ML estimates (not simulated directly)

[ML-DFT-r2SCAN] Hf3AlSe2 (#194): electrical resistivity at 300 K = 42.8 μΩ·cm
[ML-DFT-r2SCAN] amorphous SiO2/HfO2 with an oxide layer of 75% Ge and 25% Tb (remark: a learned potential made the glass; this method failed a lab check; the HfO2 is largely crystalline): threshold-voltage change (ΔV_TH) = -0.134 V
[ML-DFT-r2SCAN] Na2LiNp2Cr2S9 (#11): elastic shear modulus = 23.7 GPa
[ML-DFT-r2SCAN] Zr2InB2 (P-6m2): bulk modulus = 140 GPa
[ML-r²SCAN+rVV10 with HSE06 band edges] ML bismuth telluride/dicalcium nitride (remark: this method failed a lab check): Schottky barrier Φ_n = -0.77 eV
[ML-DFT-r2SCAN] melt-quenched amorphous Sn-Si-O (cation ratio Sn:Si = 63:37) (remark: a learned potential made the glass): static dielectric constant = 9.9
[ML-r²SCAN+rVV10] amorphous Ge35S37Se28 (remark: a learned potential made the glass): formation energy = -0.24 eV/atom
[an ML model of a dielectric-dependent hybrid+SOC] PbTi0.25Ge0.75O3/NaSbO3 on NdGaO3(001) (remark: this method failed a lab check): valence-band edge of PbTi0.25Ge0.75O3 above that of NaSbO3 = 1.84 eV
[ML-DFT-r2SCAN] BaMgGe24Pt8 (#123): elastic shear modulus = 27.5 GPa
[ML-DFT-PBEsol] YRu2 (#227): electrical resistivity at 300 K = 66 μΩ·cm
[ML-DFT-r2SCAN] SrPb2Sb2 (#166), (01-12)-oriented surface: work function = 3.59 eV
[ML-r²SCAN with HSE06's shift] melt-quenched amorphous tin hafnium aluminum oxide (Sn0.81Hf0.15Al0.04O1.98) (remark: a learned potential made the glass; this method failed a lab check): predicted E_Tauc = 2.67 eV
[ML-r²SCAN+rVV10 with HSE06 band edges] copper(111) on a magnesium fluoride (110) (rutile type) substrate: Schottky barrier Φ_n = 3.00 eV
[ML-DFT-HSE06] InZr3N4 (R-3m): predicted E_g = 0.00 eV
[ML-r²SCAN+rVV10 with HSE06 band edges] scandium trialuminide (111) on a calcium fluoride (111) (fluorite type) substrate: Schottky barrier Φ_n = 2.95 eV
[ML-DFT-r2SCAN] Sb6Ni17Ge4Si3 (#166): predicted E_g = 0.00 eV
[ML-r²SCAN+rVV10] Ba3GaSb3 (Pnma): predicted E_g = 0.37 eV
[ML-r²SCAN+rVV10] amorphous Sn55Zn29In10Ag6 oxide (remark: a learned potential made the glass): mass density = 6.50 g/cm³
[ML-r²SCAN with HSE06 band edges] BeGeN2 (#122), C_{N} center (remark: further charges may be stable): transition level ε(+/0) measured from the VBM = 0.41 eV
[ML-DFT-HSE06] Ga2O3 (Pbcn), Br on O's site (remark: further charges may be stable): transition level ε(+/0) measured from the VBM = 4.30 eV
[ML-DFT-r2SCAN] MoNi4P (#63): predicted E_g = 0.00 eV
[ML-DFT-HSE06] C14H15ClN2O2S (#2): predicted E_g = 3.86 eV
[ML-DFT-r2SCAN] amorphous Ti44Zr40Sr16 oxide (remark: a learned potential made the glass): static dielectric constant = 22.7
[ML-DFT-r2SCAN] crystalline PdZn/a-HfO2 (remark: a learned potential made the glass): unrelaxed work of separation = 0.97 J/m2